Estimates, from a fitted model

If I recall correctly, ytterbium ruthenium boride (Yb3Ru5B2) has an ML-estimated Debye temperature of 240 K.